Task: estimate the ML-DFT (r2SCAN) result for Au2 O4 Pb1 [P3121] (remark: without LO-TO splitting).
Answer: ω_max(Γ) 643 cm^-1

Q: What does ML-DFT (r2SCAN) give for Ga1 Mg1 Sb2 [Fm-3m] (remark: without LO-TO splitting)?
A: The ω_max(Γ) is 188 cm^-1.

Q: What does ML-r2SCAN+rVV10 give for MgCd3Te4 [P-4m2] (remark: without LO-TO splitting)?
A: The ω_max(Γ) is 260 cm^-1.

Q: What does ML-PBEsol+U give for Cr1 O12 Pb3 Ra1 Te1 [P-6] (remark: without LO-TO splitting)?
A: The ω_max(Γ) is 751 cm^-1.

Task: estimate the ML-DFT (r2SCAN) result for Nb1 Np1 O4 [I41md] (remark: without LO-TO splitting).
Answer: ω_max(Γ) 747 cm^-1

Q: What does ML-DFT (r2SCAN) give for Bi1 O8 W1 Y2 [Cmcm] (remark: without LO-TO splitting)?
A: The ω_max(Γ) is 821 cm^-1.

Task: estimate the ML-DFT (r2SCAN) result for Ca2MnHfO6 [P21/c] (remark: without LO-TO splitting).
Answer: ω_max(Γ) 784 cm^-1

Task: estimate the ML-DFT (r2SCAN) result for Cu8 Pd2 Si1 [P2/m] (remark: without LO-TO splitting).
Answer: ω_max(Γ) 310 cm^-1

Task: estimate the ML-r2SCAN+U result for Cr5 O12 [Pbcn] (remark: without LO-TO splitting).
Answer: ω_max(Γ) 1071 cm^-1

Q: What does ML-r2SCAN+rVV10 give for Ba1 Ge1 Sb2 Sn1 [Cmc21] (remark: without LO-TO splitting)?
A: The ω_max(Γ) is 197 cm^-1.

Q: What does ML-r2SCANh give for Ga2 Ge1 P4 Zn1 [I-42m] (remark: without LO-TO splitting)?
A: The ω_max(Γ) is 402 cm^-1.

Q: What does ML-r2SCAN+U give for La1 Mn1 S6 Te1 [C2/c] (remark: without LO-TO splitting)?
A: The ω_max(Γ) is 381 cm^-1.

Task: estimate the ML-DFT (r2SCAN) result for B6 Ga1 O18 Sc1 Sr6 [R-3] (remark: without LO-TO splitting).
Answer: ω_max(Γ) 1340 cm^-1

Q: What does ML-DFT (r2SCAN) give for Eu1 Li1 P1 S4 [I41/acd] (remark: without LO-TO splitting)?
A: The ω_max(Γ) is 588 cm^-1.

Q: What does ML-DFT (r2SCAN) give for Li16Ta2ON8 [R-3] (remark: without LO-TO splitting)?
A: The ω_max(Γ) is 846 cm^-1.

Q: What does ML-DFT (r2SCAN) give for magnesium metavanadate [C2/c] (remark: without LO-TO splitting)?
A: The ω_max(Γ) is 1010 cm^-1.

Task: estimate the ML-r2SCAN+rVV10 result for Ag1 Cu1 Eu1 Te3 [Cm] (remark: without LO-TO splitting).
Answer: ω_max(Γ) 178 cm^-1

Task: estimate the ML-r2SCAN+rVV10 result for Li(NH3)Br [P3] (remark: without LO-TO splitting).
Answer: ω_max(Γ) 3714 cm^-1

Task: estimate the ML-DFT (r2SCAN) result for H5 K3 Mg1 [I4/mcm] (remark: without LO-TO splitting).
Answer: ω_max(Γ) 1394 cm^-1

Task: estimate the ML-r2SCAN+U result for O12 Pt2 Y5 [Pmn21] (remark: without LO-TO splitting).
Answer: ω_max(Γ) 679 cm^-1

Q: What does ML-DFT (r2SCAN) give for Li3 O12 Zr4 [P1] (remark: without LO-TO splitting)?
A: The ω_max(Γ) is 1096 cm^-1.

Task: estimate the ML-DFT (r2SCAN) result for Bi8 Sm10 Te27 [P1] (remark: without LO-TO splitting).
Answer: ω_max(Γ) 161 cm^-1

Q: What does ML-DFT (r2SCAN) give for Al1 Nb1 O3 [P321] (remark: without LO-TO splitting)?
A: The ω_max(Γ) is 785 cm^-1.

Task: estimate the ML-DFT (r2SCAN) result for AlTa3(PO4)6 [R3] (remark: without LO-TO splitting).
Answer: ω_max(Γ) 1303 cm^-1